# Values estimated by a neural network for materials that may not exist (not simulated directly)

Compound & Space group & Functional & Unscreened plasma frequency [eV] \\
\hline
RuRhCuSi & F-43m & ML-r²SCAN & 5.85 \\